Approximate values from a learned model for materials that may not exist (not calculations)

When the Al₀.₁₂₅Ga₀.₈₇₅Sb/In₀.₃₁₂₅Al₀.₆₈₇₅Sb interface grown on InP(001) is calculated with ML-HSE06+SOC (remark: this method failed a lab check), the valence-band offset (Al₀.₁₂₅Ga₀.₈₇₅Sb minus In₀.₃₁₂₅Al₀.₆₈₇₅Sb) is 0.15 eV.

When the InSb/In₀.₈₇₅Ga₀.₁₂₅Sb interface grown on InP(001) is calculated with ML-HSE06+SOC (remark: this method failed a lab check), the valence-band offset (InSb minus In₀.₈₇₅Ga₀.₁₂₅Sb) is 0.04 eV.